# Properties predicted by machine learning (not simulated directly)

At the ML-r²SCAN level, K2TiTeO6 [R3] shows a density ρ of 3.87 g/cm3.

According to ML-r2SCAN+rVV10, Ge2Se5 [P1] has a density ρ of 4.47 g/cm3.

At the ML-r2SCAN+rVV10 level, the magnesium aluminum oxide MgAl6O10 [Cm] shows a density ρ of 3.56 g/cm3.

At the ML-HSE06 level, Mn2SiO6 [C2/m] shows a density ρ of 4.70 g/cm3.

According to ML-r2SCAN+rVV10, In5Se5Cl [P2_1/m] has a density ρ of 5.72 g/cm3.

At the ML-r2SCANh level, Hf3Ti4Si2O18 [P2_12_12_1] shows a density ρ of 5.97 g/cm3.

At the ML-r²SCAN level, SiP2S [Pmmn] shows a density ρ of 2.35 g/cm3.

According to ML-r2SCAN+rVV10, CuB3Sb2Te8 [P-31c] has a density ρ of 6.05 g/cm3.

At the ML-r2SCAN+rVV10 level, BiY7S12 [C2/m] shows a density ρ of 3.99 g/cm3.

At the ML-r2SCAN+rVV10 level, ScPoN [I4/mmm] shows a density ρ of 7.27 g/cm3.

According to ML-r²SCAN, the Mg-Pt-Al compound MgPtAl [Pnma] has a density ρ of 8.12 g/cm3.

At the ML-r2SCAN+rVV10 level, the calcium oxide Ca5O4 [R-3m] shows a density ρ of 3.05 g/cm3.

At the ML-r²SCAN level, the Ti-V-Mo-Rh compound TiVMoRh [F-43m] shows a density ρ of 8.62 g/cm3.

At the ML-r²SCAN level, SbC [Pnma] shows a density ρ of 5.62 g/cm3.

According to ML-r2SCANh, BaAg8Cd3Be12Ga8S32 [P1] has a density ρ of 4.12 g/cm3.

At the ML-r²SCAN level, Zr3BN5 [P-6] shows a density ρ of 5.61 g/cm3.